All results below come from a machine-learned surrogate that estimates what the named method would give; none is a calculation or measurement. Some random noise has been added.

The ML-r2SCAN+rVV10 data give the work of separation for the Ag(001)/rock salt-type TiC(001) interface with F at an areal density of 5.4 nm^-2 (remark: this method has passed no lab check, and failed one on pairs that react) as about 1.2 J/m2.
ML-HSE06 puts the complex binding energy (sum of the two neutral formation energies minus that of the neutral pair) for the Au-on-W substitution and an extra Fe atom between lattice sites in adjacent positions in the bulk 2H-WSe2 lattice at 2.4 eV.
Going by ML-HSE06, the interstitial-to-cluster binding energy for Si (Fd-3m) containing an extra Cr atom between lattice sites attached to a dopant-vacancy complex of composition Se3V (remark: all defects neutral) should be 1.25 eV.
Within the ML-HSE06 approximation, the binding energy for the W-on-Ge substitution with Ru occupying one Si site as its nearest neighbour in SiGe (remark: all defects neutral) takes the value 1.0 eV.
ML-r2SCAN puts the best-site segregation energy for the P-on-Si substitution at the plane of contact between YGa2 (relaxed from COD 1523117) and SiGe(110) (remark: an idealized interface) at about -1.0 eV.
